* Mn3GaC/Si(100) interface, with Pt segregated at the interface: ML-r2SCAN with HSE06 band edges (remark: this method failed a lab check) electron barrier 0.6 eV
* Zr2Ga/Ga2AsP(001) interface: ML-r2SCAN with HSE06 band edges (remark: this method failed a lab check) electron barrier 0.9 eV